Estimated by a model fitted to DFT

Calculations on P63/mmc Ti2GaN(10-10) on I-42m Cu2CdSnTe4(101) with surrogate r2SCAN+rVV10 (remark: this method failed a lab check: work of separation) yield a work of interfacial separation of 1.49 J/m².